Machine-learning estimates, not calculations

At the ML-HSE06 level, a nearest-neighbor pair of tungsten on the aluminum site and tellurium replacing an oxygen atom in α-Al2O3 (remark: shallow levels aren't counted) shows a +3/+2 ionization level above the VBM of 2.59 eV.
According to ML-estimated HSE06, a Ni_i interstitial beside substitutional Pt on the Si sublattice in silicon (remark: shallow levels aren't counted) has a transition level above valence band (0/-1) of 0.82 eV.
According to ML-predicted HSE06, the Ge_B substitutional defect paired with the Mn-on-B substitution at nearest-neighbour distance in bulk hexagonal BN (remark: shallow levels aren't counted) has an energy of the +2/+1 transition above the valence band top of 0.6 eV.
At the ML-predicted HSE06 level, a nearest-neighbor pair of a C atom at an interstitial site and a Co_Si substitution in 3C-SiC (remark: shallow levels aren't counted) shows a transition level for 0/-1 relative to the VBM of 1.74 eV.
According to ML-estimated HSE06, the Y_Zn-C_i complex in zinc-blende ZnS (remark: shallow levels aren't counted) has a position of the +2/+1 level above the VBM of 0.59 eV.
According to ML-predicted HSE06, the La_Zr-Zr_i pair in monoclinic ZrO2 (remark: shallow levels aren't counted) has a transition level above valence band (-1/-2) of 5.11 eV.
According to estimated HSE06, the 1NN complex of a vacancy left by a missing O atom with one K atom in an interstitial position in HfZrO4 [Pc] (an ordered alloy) (remark: shallow levels aren't counted) has a ε(0/-1) above the valence band maximum of 4.84 eV.
At the surrogate HSE06 level, the C_Al-O_N pair in wurtzite AlN (remark: shallow levels aren't counted) shows a position of the +2/+1 level above the VBM of 3.16 eV.
According to ML-predicted HSE06, Mo on Y's site next to Mo on Y's site in C-type Y2O3 (remark: shallow levels aren't counted) has a transition level above valence band (-1/-2) of 5.07 eV.
According to estimated HSE06, As occupying one Si site in the first coordination shell of an extra C atom between lattice sites in quartz (SiO2) [P3221] (remark: shallow levels aren't counted) has a thermodynamic charge transition level (+2/+1) from the valence band of 0.96 eV.
According to ML-estimated HSE06, the F_O substitutional defect and substitutional La on the Ti site side by side in anatase (TiO2) (remark: shallow levels aren't counted) has a ε(+2/+1) referenced to the valence band edge of 0.83 eV.
According to ML-HSE06, a nearest-neighbor pair of interstitial lithium and substitutional germanium on the carbon sublattice in diamond (C) (remark: shallow levels aren't counted) has a +1/0 level relative to the VBM of 4.19 eV.